Machine-learning estimates, not calculations

{"compound": "CsCl-type TlCl(100) covered by tetragonal CuAl2(211)", "method": "ML-predicted r2SCAN+rVV10", "remark": "this method failed a lab check: work of separation", "separation work [J m-2]": 0.49}
{"compound": "P-AuBr(001) covered by hexagonal Ta2AlC(0001)", "method": "ML-predicted r2SCAN+rVV10", "remark": "this method failed a lab check: work of separation", "separation work [J m-2]": 1.84}
{"compound": "trigonal GeO2(10-10) covered by tetragonal W2B(101)", "method": "ML-predicted r2SCAN+rVV10", "remark": "this method failed a lab check: work of separation", "separation work [J m-2]": 3.36}
{"compound": "Cu3Au(111)/Sc-terminated ScB2(0001) stack", "method": "ML-predicted r2SCAN+rVV10", "remark": "this method has passed no lab check, and failed one on pairs that react", "ideal work of separation (W_sep) [J m-2]": 3.43}
{"compound": "tetragonal BaZrN2(001) covered by cubic ScPt3(100)", "method": "ML-predicted r2SCAN+rVV10", "remark": "this method failed a lab check: work of separation", "separation work [J m-2]": 2.11}
{"compound": "CsCl-type HoHg(110) covered by orthorhombic BaAg2(121)", "method": "ML-predicted r2SCAN+rVV10", "separation work [J m-2]": 1.53}
{"compound": "Ba(110)/YTaO4(−111) stack", "method": "ML-predicted r2SCAN+rVV10", "remark": "this method failed a lab check: a work of adhesion's change between two substrates", "ideal work of separation (W_sep) [J m-2]": 0.92}
{"compound": "tetragonal CoGa3(111) covered by hexagonal V2AlC(0001)", "method": "ML-predicted r2SCAN+rVV10", "separation work [J m-2]": 4.09}
{"compound": "HfO2(010) (Pbca) covered by cubic LiZn(111)", "method": "ML-predicted r2SCAN+rVV10", "remark": "this method failed a lab check: work of separation", "separation work [J m-2]": 1.31}
{"compound": "β-Mn-type Mo3Al2C(110) covered by cubic Ta3Al2C(110)", "method": "ML-predicted r2SCAN+rVV10", "separation work [J m-2]": 5.82}
{"compound": "cubic TiC(100) covered by tetragonal V8N(100)", "method": "ML-predicted r2SCAN+rVV10", "separation work [J m-2]": 4.48}
{"compound": "Ir(001) on GaN(10−10) (wurtzite structure)", "method": "ML-predicted r2SCAN+rVV10", "remark": "this method failed its lab check", "ideal work of separation (W_sep) [J m-2]": 3.02}
{"compound": "La(001)/NaCl(110) stack", "method": "ML-predicted r2SCAN+rVV10", "remark": "this method failed a lab check: a work of adhesion's change between two substrates", "ideal work of separation (W_sep) [J m-2]": 0.59}
{"compound": "Fm-3m Al(110) on Pm-3m LaMg(110)", "method": "ML-predicted r2SCAN+rVV10", "separation work [J m-2]": 2.27}
{"compound": "rhombohedral NaInS2(10-14) covered by orthorhombic YGe(010)", "method": "ML-predicted r2SCAN+rVV10", "remark": "this method failed a lab check: work of separation", "separation work [J m-2]": 1.34}
{"compound": "orthorhombic Ca3SiO(100) covered by cubic GaN(110)", "method": "ML-predicted r2SCAN+rVV10", "separation work [J m-2]": 1.51}